Machine-learning estimates, not calculations

| Formula | Symmetry | Case | Theory | Remark | Result |
|---|---|---|---|---|---|
| α-Al2O3 | R-3c | (v_{Al} + Ni_{i}) complex | ML-estimated HSE | shallow levels aren't counted | (3+/2+) level relative to the valence band maximum 0.03 eV |
| 4H-CSi | - | (Sb_{C} + Se_{C}) complex | surrogate HSE | shallow levels aren't counted | (2+/+) level relative to the valence band maximum 2.13 eV |